Surrogate-model predictions

TaMoN (001) [P4/nmm]/Ti4O5 (001) [I4/m] junction by estimated r2SCAN+rVV10 -> work of separation W_sep 1.52 J/m2
Ti2GaC (10-10) [P6_3/mmc]/PbSe (110) [Fm-3m] junction by estimated r2SCAN+rVV10 (remark: this method failed a lab check: work of separation) -> work of separation W_sep 1.16 J/m2
Pm-3m LaPd3(110) on Pm-3m PdCu3(110) by estimated r2SCAN+rVV10 -> work of separation W_sep 3.11 J/m2
I4/mcm Ir3Si(001) on Pnma Ru2Si(001) by estimated r2SCAN+rVV10 -> work of separation W_sep 4.74 J/m2
Ti3Se4 (10-10) [P6_3/m]/Ge (111) [Fd-3m] junction by estimated r2SCAN+rVV10 (remark: this method failed a lab check: work of separation) -> work of separation W_sep 1.39 J/m2
YP (100) [Fm-3m]/BaZrO3 (110) [Pm-3m] junction by estimated r2SCAN+rVV10 (remark: this method failed a lab check: work of separation) -> work of separation W_sep 1.09 J/m2
BiNbO4 (010) [Pnna]/LaGaO3 (110) [Pnma] junction by estimated r2SCAN+rVV10 -> work of separation W_sep 1.13 J/m2
P63/mmc Ru(10-10) on C2/m MgV2O6(001) by estimated r2SCAN+rVV10 (remark: this method failed a lab check: work of separation) -> work of separation W_sep 1.5 J/m2
Ti3B4 (001) [Immm]/VIr3 (110) [Pm-3m] junction by estimated r2SCAN+rVV10 -> work of separation W_sep 4.97 J/m2
Ir (110) [Fm-3m]/MgPd (100) [Pm-3m] junction by estimated r2SCAN+rVV10 -> work of separation W_sep 3.83 J/m2
CoAl (110) deposited on YTaO4 (010) by estimated r2SCAN+rVV10 (remark: this method failed a lab check: a work of adhesion's change between two substrates) -> work of separation W_sep 0.83 J/m2
MoN (10-10) [P6_3mc]/Co3O4 (100) [Fd-3m] junction by estimated r2SCAN+rVV10 (remark: this method failed a lab check: work of separation) -> work of separation W_sep 3.51 J/m2